Task: estimate the ML-DFT-r2SCAN result for FeRh4AuGa2 in P4/mmm.
Answer: imaginary part of the interband dielectric function at 1.5 eV 31

Task: estimate the ML-r2SCAN+U result for ZnNiPdO4 in P2/m.
Answer: V/N 11 Å3/atom

Q: What does ML-r2SCAN+rVV10 give for Li2ZnBi2Se5 in P21?
A: The elastic stiffness C12 is 21 GPa.

Q: What does ML-r2SCAN + SOC give for CaSnO3 in Cmcm?
A: The spin splitting of the valence band is 0.0 meV.

Task: estimate the ML-r2SCANh result for Ba16WTe7O40 in P-1.
Answer: density ρ 6.4 g/cm3

Task: estimate the ML-r2SCAN + SOC result for RbMg4BiSb2 in P4/mmm.
Answer: valence-band linear Rashba/Dresselhaus spin-splitting coefficient 0.000 eV Å

Q: What does ML-HSE06 + SOC give for the ZnTe–Cd0.375Mg0.625S0.125Se0.875 heterointerface, pseudomorphic on InP(001)?
A: The estimated band gap E_g of ZnTe is 2.0 eV.

Q: What does ML-DFT-r2SCAN give for SrBi2O4 in R3m?
A: The largest thin-film piezoelectric coefficient e_31,f is 1.3 C m⁻².

Q: What does ML-DFT-r2SCAN give for NaBa2IO6 in Fm-3m?
A: The position of the strongest infrared absorption band is 585 cm^-1.

Task: estimate the ML-HSE06 + SOC result for GaAs0.75Sb0.25/In0.375Ga0.625P on GaAs(001).
Answer: estimated band gap E_g of In0.375Ga0.625P 2.0 eV

Q: What does ML-DFT-r2SCAN give for AgVF6 in R-3m?
A: The in-plane electron effective mass m*_ab is 12 m0.

Q: What does ML-DFT-r2SCAN give for Sr3Ca3Zn4In2Cu5 in Pmm2?
A: The spontaneous magnetization is 0.02 T.

Q: What does ML-DFT-r2SCAN give for Cd2PoO4 in Imma?
A: The r2SCAN band gap without spin-orbit coupling is 1.4 eV.

Q: What does ML-DFT-r2SCAN give for La2PrGe3F21 in P63/m (remark: 4f levels left out)?
A: The r2SCAN band gap without spin-orbit coupling is 7.0 eV.

Q: What does ML-DFT-r2SCAN give for a v_Y^× center in CaYRh6B4 in Pmmm?
A: The change in net spin moment caused by a single vacancy is 0.00 Bohr magnetons.

Task: estimate the ML-DFT-r2SCAN result for Mn2GaAl3 in Cmmm.
Answer: v_F,rms 4.8 ×10⁵ m/s

Q: What does ML-r2SCAN with HSE06's shift give for amorphous Fe52Ba31In17 oxide (remark: a learned potential made the glass; this method failed a lab check)?
A: The index of refraction (n) for 633 nm light is 1.94.

Task: estimate the ML-DFT-r2SCAN result for Ti3Pd7AuSe in I4/mcm.
Answer: elastic stiffness C44 56 GPa

Task: estimate the ML-r2SCAN+rVV10 result for Sr3AlBiSe7 in P21212.
Answer: elastic stiffness C13 26 GPa

Q: What does ML-DFT-r2SCAN give for VZr4Ga3 in P4/mmm?
A: The elastic stiffness C13 is 97 GPa.

Q: What does ML-r2SCAN+U and PBEsol+U give for CdFe4V2O12 in Ama2?
A: The refractive index anisotropy (Δn) is 0.12.

Q: What does ML-DFT-r2SCAN give for Hf3Al2Co6Ni4Pd in Pmmm?
A: The Poisson's coefficient ν is 0.28.

Task: estimate the ML-r2SCAN+U+rVV10 result for Fe(H3AsO4)2(H2AsO4)2 in P-1.
Answer: energy separation to the next valence band of the same spin 1.63 eV

Task: estimate the ML-DFT-r2SCAN result for Mg2CrBi2O8 in P1.
Answer: Young's modulus E 84 GPa